# A fitted model's guesses for real and hypothetical materials (not first-principles results)

Ag2HgHfS4 [Pmn2_1] was studied in ML-DFT-r2SCAN, where its zero-point vibrational energy (ZPVE) equals 29.3 meV atom⁻¹. Within ML-r²SCAN+rVV10, Ba2Ca2OsAsO [I4mm] is found to have a zero-point vibrational energy (ZPVE) of 27.7 meV atom⁻¹. Within ML-r²SCAN+rVV10, K6SCl4 [P4/mnc] is found to have a zero-point vibrational energy (ZPVE) of 22.7 meV atom⁻¹. Within ML-DFT-r2SCAN, CaV2AsPS11 [C2/c] is found to have a zero-point vibrational energy (ZPVE) of 46.5 meV atom⁻¹. Sr3GaP3 [Pnma] was studied in ML-r²SCAN+rVV10, where its zero-point vibrational energy (ZPVE) equals 31.5 meV atom⁻¹. MgSn2F6 [Pmn2_1] was studied in ML-r²SCAN+rVV10, where its zero-point vibrational energy (ZPVE) equals 44.9 meV atom⁻¹. Sr6NaO8 [Fm-3m] was studied in ML-DFT-r2SCAN, where its zero-point vibrational energy (ZPVE) equals 41.5 meV atom⁻¹. Tl2VSe2F7 [C2/m] was studied in ML-r²SCAN+rVV10, where its zero-point vibrational energy (ZPVE) equals 41.1 meV atom⁻¹. Within ML-DFT-r2SCAN, FeCrYS4 [Imma] is found to have a zero-point vibrational energy (ZPVE) of 40.4 meV atom⁻¹. C14H15N3S [P-1] was studied in ML-r²SCAN+rVV10, where its zero-point vibrational energy (ZPVE) equals 209 meV atom⁻¹. CsTbCdSe3 [Cmcm] was studied in ML-r²SCAN+rVV10, where its zero-point vibrational energy (ZPVE) equals 20.5 meV atom⁻¹. Os3MoSe8 [P-6m2] was studied in ML-r²SCAN+rVV10, where its zero-point vibrational energy (ZPVE) equals 35.5 meV atom⁻¹. SrPdIrO6 [P-31c] was studied in ML-DFT-r2SCAN, where its zero-point vibrational energy (ZPVE) equals 68.1 meV atom⁻¹. Within ML-r²SCAN+rVV10, LiFeH2O4 [P321] is found to have a zero-point vibrational energy (ZPVE) of 132 meV atom⁻¹. Within ML-DFT-r2SCAN, Sm2BiO3N [I4mm] is found to have a zero-point vibrational energy (ZPVE) of 51.6 meV atom⁻¹. Mg2Sc4Al2O11 [P3m1] was studied in ML-DFT-r2SCAN, where its zero-point vibrational energy (ZPVE) equals 76 meV atom⁻¹. Y3As5Pd4 [Pnnm] was studied in ML-DFT-r2SCAN, where its zero-point vibrational energy (ZPVE) equals 25.7 meV atom⁻¹. Within ML-DFT-r2SCAN, Na2Sr2UO2Se4 [P-1] is found to have a zero-point vibrational energy (ZPVE) of 32.6 meV atom⁻¹. TiSeO4 [Pnma] was studied in ML-r²SCAN+U, where its zero-point vibrational energy (ZPVE) equals 70.9 meV atom⁻¹. GeC [F-43m] was studied in ML-DFT-r2SCAN, where its zero-point vibrational energy (ZPVE) equals 88 meV atom⁻¹. Hg2NiSn [Imm2] was studied in ML-DFT-r2SCAN, where its zero-point vibrational energy (ZPVE) equals 17.1 meV atom⁻¹. Within ML-DFT-r2SCAN, NaSnFeO4 [Cmcm] is found to have a zero-point vibrational energy (ZPVE) of 63.3 meV atom⁻¹. Within ML-DFT-r2SCAN, K2AsO3F [Pnma] is found to have a zero-point vibrational energy (ZPVE) of 55.3 meV atom⁻¹. Within ML-r²SCAN+U, LaVO4 [I4_1/amd] is found to have a zero-point vibrational energy (ZPVE) of 68.3 meV atom⁻¹.